# Output of a DFT surrogate (not simulated directly)

| Compound | Symmetry | Case | Functional | Result |
|---|---|---|---|---|
| Ba3HfMn2As4O15 | Pnma | - | ML-r2SCAN+U | modulus of elasticity in shear 32.1 GPa |
| Rb5PuO6 (rubidium plutonium oxide) | C2/m | - | ML-hybrid DFT (HSE06) | predicted bandgap energy 3.40 eV |
| La3Ta2N6 | I4/mmm | - | ML-DFT (r2SCAN) | average linear thermal expansion coefficient at 300 K 7.9 ×10⁻⁶ K⁻¹ |
| Mn3TeS2 | P42/mnm | (201) surface | ML-r2SCAN+rVV10 | specific surface energy 0.56 J/m² |